Calculated results with some random noise added

- monoclinic HfO2, 1NN complex of Sr at a site normally held by Hf with La substituting for Hf: approximate HSE06 (remark: the host may rearrange around La_Hf–Sr_Hf(-1); the host may rearrange around Sr_Hf(0)) defect-pair binding energy for La_Hf(-1) + Sr_Hf(0) → La_Hf–Sr_Hf(-1) -0.05 eV
- wurtzite GaN, Mg substituting for Ga in the first coordination shell of a single Ga vacancy: approximate HSE06 (remark: Mg_Ga–v_Ga can rearrange into a lower defect) binding energy when E_F lies at mid-gap -0.19 eV